Estimates for ideal, clean interfaces

crystal  method  remark  work of separation [J/m²]
ZrSi2-type HfGe2(021)/tetragonal SrS2(112) interface  ML-estimated r²SCAN+rVV10  this method failed a lab check: work of separation  1
Ag(001) on LaScO3(100) (orthorhombic perovskite structure)  ML-estimated r²SCAN+rVV10  this method failed a lab check: a work of adhesion's change between two substrates  0.9
orthorhombic BaAg2(121)/orthorhombic Sc2S3(001) interface  ML-estimated r²SCAN+rVV10  this method failed a lab check: work of separation  1
Be(0001) on TiO2(100) (rutile structure)  ML-estimated r²SCAN+rVV10  this method failed a lab check: a work of adhesion's change between two substrates  1.4
cubic CaS(100)/tetragonal BaCu2O2(001) interface  ML-estimated r²SCAN+rVV10  -  1.5
CrB-type TaB(010)/orthorhombic TiSi(210) interface  ML-estimated r²SCAN+rVV10  -  4.2
hexagonal SrPd5(0001)/orthorhombic SrCaSn(100) interface  ML-estimated r²SCAN+rVV10  this method failed a lab check: work of separation  2.5
orthorhombic Zr2Se(010)/trigonal CaMg2N2(0001) interface  ML-estimated r²SCAN+rVV10  this method failed a lab check: work of separation  1.7